Rough figures, taken from calculations and perturbed at random

| compound | case | method | binding energy (Fermi level at mid-gap) [eV] |
|---|---|---|---|
| baddeleyite-type HfO2 | F on O's site next to In on Hf's site | approximate HSE06 | 0.46 |